Predictions of a model fitted to DFT for possibly hypothetical materials.

a-P0.6Zr0.4O2.3/single-layer WSe2 insulator-semiconductor interface by ML-r2SCAN with hybrid band edges (remark: a learned potential made the glass; this method failed a lab check) => electron barrier 1.37 eV